- Ta0.6Nb0.4O1.55N0.63 glass: ML-r²SCAN+rVV10 (remark: a learned potential made the glass) average bond distance 2.012 Å
- Fe30Zr18N13H39 glass (at.%, 1.844 g/cc): ML-r²SCAN+rVV10 (remark: a learned potential made the glass) average bond distance 2.196 Å
- amorphous Zn73S27 oxide: ML-r²SCAN+rVV10 (remark: a learned potential made the glass) average bond distance 1.896 Å
- Si42As30S28 glass (at.%): ML-r²SCAN+rVV10 (remark: a learned potential made the glass) average bond distance 2.312 Å